Properties predicted by machine learning for materials that may not exist

Formula; Symmetry; Case; Theory; Result
U2Sr3Ra6TeO18; P2, No. 3; 300 K; ML-DFT (r2SCAN); upper cut-off frequency enclosing 90% of the integrated spectral thermal conductivity κ(ω) 306 cm^-1
Mo5Y; P4/mmm, No. 123; -; ML-DFT (r2SCAN); maximum plasma energy ħω_p 5.84 eV
MoCdCr6Ra3O21; P1, No. 1; -; ML-r2SCAN+U; maximum phonon frequency 961 cm^-1
P-6c2 BaTiSi3O9(0001)/Pm-3m lead titanate (100); -; -; ML-r2SCAN+rVV10 with HSE06 band edges; barrier height for electrons going from the substrate to the film 0.99 eV
VCu2CsTe4; Ama2, No. 40; -; ML-r2SCAN shifted to the HSE06 gap; birefringence at 589 nm 0.54
IrNi6Co; P4/mmm, No. 123; -; ML-DFT (r2SCAN); CIE L* 86.1
SrY2TePtO9; Pm, No. 6; -; ML-DFT (r2SCAN); atomic volume 12.9 A^3/atom
C10I12F10S8; P-1, No. 2; -; ML-r2SCAN + spin-orbit coupling; linear-in-k valence-band spin-splitting parameter 0.0000 eV Å
Au3Cu2S3; C2, No. 5; -; ML-r2SCAN+rVV10; atomisation energy per atom 3.69 eV atom⁻¹
Ag3Ni6Ga4Mg3; P2/m, No. 10; -; ML-DFT (r2SCAN); interband contribution to ε2 at 1 eV 32.9
H3OBr; Pm-3m, No. 221; 300 K; ML-DFT (r2SCAN); upper cut-off frequency enclosing 90% of the integrated spectral thermal conductivity κ(ω) 182 cm^-1
Sn3Cu2Ca2; C2/m, No. 12; -; ML-DFT (r2SCAN); bandwidth of hyperbolic dispersion 0.000 eV
ScSb2S4Br; C2/m, No. 12; -; ML-r2SCAN+rVV10; SOC-corrected formation energy -0.98 eV atom⁻¹
FeThNa2Te4; P2/m, No. 10; -; ML-r2SCAN+rVV10; energy offset of the second conduction band from the first 0.26 eV
Mn2TlK2Cl7; I4/mmm, No. 139; -; ML-r2SCAN+U+rVV10 shifted to the HSE06 gap; birefringence at 589 nm 0.0054
Ga2PtTcSn2; P-6m2, No. 187; -; ML-DFT (r2SCAN); N(EF) with SOC 0.370 per eV per atom